crystal & symmetry & case & method & result \\
\hline
Sc$_2$Al$_2$GeO$_8$ & No. 12 & T = 300 K & ML-DFT-r2SCAN & phonon thermal conductivity of the isotopically pure crystal 17 W/(m K) \\
Sn solute in Cu at 700 K & - & - & ML-DFT-r2SCAN & GB segregation free energy -0.6 eV \\